Estimates from a network trained on simulations (not first-principles results).

With ML-r²SCAN, we obtain for the (01-18) surface of Zr4Si2O3 (space group R-3m) a work function of 3.46 eV.